the titanium silicide Ti2Si [I4/mcm] was studied in ML-r2SCAN meta-GGA, where its electrical resistivity times electron MFP equals 19.5 ×10⁻¹⁶ Ω m². Within ML-r2SCAN meta-GGA, intermetallic LiPt4Tl [F-43m] is found to have an electrical resistivity times electron MFP of 11.2 ×10⁻¹⁶ Ω m². Within ML-r2SCAN meta-GGA, intermetallic CaY5Al6 [Immm] is found to have an electrical resistivity times electron MFP of 24.4 ×10⁻¹⁶ Ω m². Within ML-r²SCAN+rVV10, As7 Bi7 Hg16 Se1 Y1 [P4mm] is found to have an electrical resistivity times electron MFP of 43.2 ×10⁻¹⁶ Ω m². Within ML-r2SCAN meta-GGA, intermetallic PtAuZn4 [C2/m] is found to have an electrical resistivity times electron MFP of 9.9 ×10⁻¹⁶ Ω m². Within ML-r2SCAN meta-GGA, CuPb3As4 [Pmn21] is found to have an electrical resistivity times electron MFP of 33.7 ×10⁻¹⁶ Ω m². TiMnNb2 [Immm] was studied in ML-r2SCAN meta-GGA, where its electrical resistivity times electron MFP equals 8.8 ×10⁻¹⁶ Ω m². intermetallic TaVRe2 [Fm-3m] was studied in ML-r2SCAN meta-GGA, where its electrical resistivity times electron MFP equals 19.6 ×10⁻¹⁶ Ω m². Within ML-r2SCAN meta-GGA, intermetallic SrAg3In6 [P21/m] is found to have an electrical resistivity times electron MFP of 21.0 ×10⁻¹⁶ Ω m². Within ML-r²SCAN+U, the lithium niobium oxide Li2Nb3O6 [P63/mcm] is found to have an electrical resistivity times electron MFP of 36.4 ×10⁻¹⁶ Ω m². Within ML-r2SCAN meta-GGA, Nb2Pd4Sc3 [C2/m] is found to have an electrical resistivity times electron MFP of 19.0 ×10⁻¹⁶ Ω m². C1 Co2 P2 Sr2 [Cmc21] was studied in ML-r2SCAN meta-GGA, where its electrical resistivity times electron MFP equals 28.7 ×10⁻¹⁶ Ω m².